Mo$_2$Fe$_3$O$_9$ (space group P-1, triclinic); ML-r2SCAN and PBEsol+U; ε(0): 16.3
In$_2$Mg$_3$N$_4$ (space group P-3m1, trigonal); ML-HSE06 hybrid DFT; ε(0): 22.6
MgFe3Si2O8 (space group P4/n); ML-PBEsol+U; ε(0): 10.1
BaBeAsO$_4$F (space group Cc, monoclinic); ML-r2SCAN meta-GGA; ε(0): 9.2
ZnBaOSe (space group P6$_3$mc, hexagonal); ML-r2SCAN and r2SCAN+rVV10; ε(0): 10.9
C$_{20}$H$_{18}$N$_2$O$_8$ (space group P-1, triclinic); ML-PBE0; ε(0): 4.20
Ir$_5$Sr$_5$O$_{13}$ (space group P-1, triclinic); ML-PBEsol+U; ε(0): 20.6
Sr3Ti3Fe2GeO14 (space group R-3m); ML-r2SCAN+U and HSE06; ε(0): 43.7
NiNaRbP$_2$ (space group Cmcm, orthorhombic); ML-r2SCAN meta-GGA; ε(0): 12.4
Gd$_6$Mg$_3$Te$_6$W$_4$Se$_2$O$_{42}$ (space group P-1, triclinic); ML-r2SCAN+U and PBEsol+U; ε(0): 14.5
TiV4Cd3I24 (space group P21); ML-r2SCAN+U+rVV10 and PBEsol+U; ε(0): 10.5
Be$_6$Y$_2$C$_3$N$_3$ (space group Pnma, orthorhombic); ML-r2SCAN meta-GGA; ε(0): 18.1
CrTi4Ge2TaO16 (space group C2/m); ML-r2SCAN+U, with PBEsol+U's ε∞; ε(0): 43.5
NaK$_2$SbCl$_6$ (space group P2$_1$/c, monoclinic); ML-r2SCAN and r2SCAN+rVV10; ε(0): 8.8
CsNF$_6$ (space group R-3, rhombohedral); ML-r2SCAN meta-GGA; ε(0): 4.90
C$_{12}$H$_{18}$O$_4$ (space group Cc, monoclinic); ML-r2SCAN meta-GGA; ε(0): 3.63